ML estimates for real and hypothetical materials.

[ML-hybrid DFT (HSE06)] HfThPt2Se8 (P41): estimated band gap = 1.07 eV
[ML-hybrid DFT (HSE06)] LiLa4AsO8 (Cmmm): estimated band gap = 3.00 eV
[ML-hybrid DFT (HSE06)] BaSr7Sn4U4O24 (P4/mmm): estimated band gap = 2.07 eV
[ML-hybrid DFT (HSE06)] Lu3Cu3RuSe3S5 (P21): estimated band gap = 1.11 eV
[ML-hybrid DFT (HSE06)] Eu(HF2)2 (Fddd): estimated band gap = 3.28 eV
[ML-hybrid DFT (HSE06)] BeI2 (Ibam): estimated band gap = 4.79 eV
[ML-hybrid DFT (HSE06)] YMg7ScInGa2Ag (F-43m): estimated band gap = 0.00 eV
[ML-hybrid DFT (HSE06)] CdZnGe2N4 (I-4): estimated band gap = 2.34 eV
[ML-GW (G0W0@r2SCAN)] Rb3Ti3N5 (Cmc21): estimated band gap = 2.76 eV
[ML-hybrid DFT (HSE06)] In3Nb12WO36 (P1): estimated band gap = 0.97 eV
[ML-hybrid DFT (HSE06)] La2SiO5 (R-3m): estimated band gap = 5.78 eV
[ML-hybrid DFT (HSE06)] BaBe3O4 (P3121): estimated band gap = 5.97 eV
[ML-hybrid DFT (HSE06)] Cs4Ca3Cu2Bi3Sb (Amm2): estimated band gap = 1.25 eV
[ML-hybrid DFT (HSE06)] Li2CuTiO4 (C2/c): estimated band gap = 3.55 eV
[ML-hybrid DFT (HSE06)] C12H8InP2O6 (C2/c): estimated band gap = 4.17 eV
[ML-hybrid DFT (HSE06)] Rb2Se2O7 (C2/c): estimated band gap = 5.43 eV